To the reader: each result here is what a machine-learned model estimates the named functional would give, not a calculation or measurement. Some random noise has been added.

For the W interstitial at the interface between PdTe and Si(111) (remark: an idealized interface), ML-estimated r2SCAN gives the segregation energy as about -1.9 eV.
The segregation energy (minimum dopant energy over interface sites minus its energy within the semiconductor) that ML-estimated r2SCAN assigns to the Nb_i defect at the boundary between SiGe(110) and a film of Co (remark: an idealized interface) is -1.9 eV.
When the Ta interstitial at the plane of contact between Ta and Ge(110) (remark: an idealized interface) is treated with ML-estimated r2SCAN, the segregation energy (dopant energy at the best interface site minus that inside the semiconductor) is -4.9 eV.
The ML-estimated r2SCAN functional places the segregation energy per atom (most stable interface position minus a position inside the semiconductor) for one H atom in an interstitial position at the interface between Zr6FeAl2 and Si(001) (remark: an idealized interface) at about -1.7 eV.
Applied to the Ti/SiGe(001) interface with Sn substituting for Si (remark: an idealized interface), ML-estimated r2SCAN gives the segregation energy (best interface site versus semiconductor bulk, negative values favour pile-up) as 0.12 eV.
For the Au interstitial at the boundary between Si(001) and a film of Zr5Ge3 (remark: an idealized interface), ML-estimated r2SCAN gives the interfacial dopant segregation energy as -4.7 eV.
Using ML-estimated r2SCAN, we find that the dopant segregation energy for one O atom in an interstitial position located at the Si(001)/YGe boundary (remark: an idealized interface) is -2.1 eV.
